Machine-learning estimates, not calculations

## PtCoO₂ (0001) on top of Mg (101̄0)
estimated r2SCAN+rVV10 results
interfacial work of separation: 4.5 J/m²